Surrogate-model predictions

P6/mmm NdGa2(10-12) on Pm-3m SrHg(100) by estimated r2SCAN+rVV10 -> work of separation 1.75 J/m²